Estimates for ideal, clean interfaces

{"formula": "SrTl(110) with a LaCuO3(10-14) overlayer", "xc": "ML-r²SCAN+rVV10", "work of separation [J/m2]": 3.18}
{"formula": "Bi2O2Se(103) with a LuPd(110) overlayer", "xc": "ML-r²SCAN+rVV10", "remark": "this method failed a lab check: work of separation", "work of separation [J/m2]": 2.19}
{"formula": "NbRu(110) with a NbIr3(111) overlayer", "xc": "ML-r²SCAN+rVV10", "work of separation [J/m2]": 5.34}
{"formula": "ZrSiO4(100) with a ZrPtGe(001) overlayer", "xc": "ML-r²SCAN+rVV10", "remark": "this method failed a lab check: work of separation", "work of separation [J/m2]": 1}